Cs3TaSe4 (No. 186) was studied in ML-r²SCAN+rVV10, where its m*$_{DOS}$,h equals 4.7 m_e.
Within ML-r²SCAN+rVV10, Ga$_4$CdTe$_7$ (Pmn2$_1$) is found to have a m*$_{DOS}$,h of 1.43 m_e.
Within ML-r²SCAN, Ac$_2$LiCsO$_4$ (Cmcm) is found to have a m*$_{DOS}$,h of 6.4 m_e.
GaSi2P2S2Br (P-1) was studied in ML-r²SCAN+rVV10, where its m*$_{DOS}$,h equals 2.59 m_e.
Within ML-r²SCAN, SnCa$_5$S$_6$ (C2/m) is found to have a m*$_{DOS}$,h of 3.66 m_e.
Rb7SrGd2B15O30 (R32) was studied in ML-r²SCAN, where its m*$_{DOS}$,h equals 5.4 m_e.
C$_2$H$_{14}$Cl$_2$Nd$_2$O$_{16}$S$_4$ (P2$_1$/c) was studied in ML-r²SCAN+rVV10, where its m*$_{DOS}$,h equals 11.5 m_e.
Within ML-r²SCAN, Ba2CaSi2O6 (P21/m) is found to have a m*$_{DOS}$,h of 2.29 m_e.
Ge$_4$S$_7$ (P1) was studied in ML-r²SCAN+U, where its m*$_{DOS}$,h equals 3.57 m_e.
Within ML-r²SCAN+rVV10, C$_7$H$_9$NO$_2$ (P$\bar{1}$) is found to have a m*$_{DOS}$,h of 8.1 m_e.
Within ML-r²SCAN+rVV10, Sn$_3$Ca$_2$Ba$_{15}$As$_{14}$ (R32) is found to have a m*$_{DOS}$,h of 5.4 m_e.
Ag$_{10}$Ga$_5$V$_3$Nb$_2$P$_{10}$O$_{45}$ (P4bm) was studied in ML-r²SCAN+U, where its m*$_{DOS}$,h equals 8.6 m_e.
Na2TlAsCl6 (Fm-3m) was studied in ML-r²SCAN+rVV10, where its m*$_{DOS}$,h equals 0.44 m_e.
SnTl$_2$P$_2$S$_6$ (P$\bar{3}$) was studied in ML-r²SCAN+rVV10, where its m*$_{DOS}$,h equals 3.90 m_e.
Within ML-r²SCAN+rVV10, C$_3$H$_7$FN$_6$ (C2/m) is found to have a m*$_{DOS}$,h of 7.8 m_e.
Within ML-r²SCAN+U, Ag$_9$Fe$_2$Na$_3$Cl$_{16}$ (P$\bar{1}$) is found to have a m*$_{DOS}$,h of 4.8 m_e.